compound; symmetry; system; theory; remark; result
MnFe2Co2Ni2Ir; Pmmm; -; ML-r2SCAN; -; shear modulus G 93 GPa
amorphous strontium silicon zirconium oxynitride (Si/(Sr+Si+Zr) = 0.38, Zr/(Sr+Si+Zr) = 0.14, N/(N+O) = 0.5); -; -; ML-r2SCAN with HSE06's shift; "a learned potential made the glass; this method failed a lab check"; estimated optical gap E_opt from Tauc extrapolation 3.56 eV
YAu8Ir2; C2/m; -; ML-r2SCAN; -; E_f -0.16 eV per atom
Mn2CoRu9; P4/mmm; -; ML-r2SCAN; -; Drude plasma energy ħΩ_p 4.26 eV
Zr2IrRh2Mg; Amm2; -; ML-LDA; -; bulk modulus B_0 183 GPa
In0.625Al0.3125Ga0.0625As0.75P0.25/Zn0.1875Cd0.8125Se on GaSb(001); -; -; ML-HSE06 + spin-orbit coupling; this method failed a lab check; VBO (first layer relative to the second layer) 0.67 eV
Zr2Pd2InSb; I-42d; -; ML-r2SCAN; without LO-TO splitting; highest-frequency Γ mode without LO–TO splitting 209 cm⁻¹
film of TiCu2Al on ZnTe (110); -; -; ML-r2SCAN with HSE06 band edges; this method failed a lab check; n-type Schottky barrier 0.92 eV
amorphous Ta44Al27Hf15Nb14 oxide; -; -; ML-r2SCAN+rVV10; a learned potential made the glass; formation energy per atom -3.14 eV per atom
AgCuZnSiTe4; P1; neutral Zn vacancy, Zn-rich; ML-r2SCAN+rVV10; -; E_form 1.18 eV
AlAs0.375P0.625/In0.4375Al0.5625As0.4375P0.5625 interface, pseudomorphic on GaP(001); -; -; ML-HSE06 + spin-orbit coupling; this method failed a lab check; VBO (first layer relative to the second layer) -0.45 eV
amorphous SiO2/HfO2 interface with 3.6×10¹⁴ germanium atoms per cm² added as an oxide layer; -; -; ML-r2SCAN; "a learned potential made the glass; this method failed a lab check; the HfO2 is largely crystalline"; threshold voltage shift ΔV_th -0.060 V
amorphous S23Te77; -; -; ML-r2SCAN+D3; a learned potential made the glass; formation energy per atom 0.10 eV per atom
Rh3As2; P-4m2; -; ML-r2SCAN; -; average linear thermal expansion coefficient at room temperature 8.9 ×10⁻⁶ K⁻¹
KY7In10S26; P2_1/c; In_Y + Y_In antisite pair, charge: 0; ML-r2SCAN; -; formation energy of a close antisite pair 0.92 eV
La2YPd2AgMg3; Amm2; -; ML-r2SCAN; -; Drude plasma energy ħΩ_p 3.16 eV